# Output of a DFT surrogate for known or invented materials (not calculations)

CaCd2S3 [Cmc21]
functional: ML-r2SCAN
average electron effective mass: 0.27 m_0

La2Pd2O5 [P42/m]
functional: ML-r²SCAN+rVV10
average electron effective mass: 1.4 m_0